Calculated results with some random noise added

diamond cubic Si in Fd-3m, nearest-neighbor pair of interstitial H and Al on the Si site by approximate HSE06 -> binding energy in the neutral charge state 1.75 eV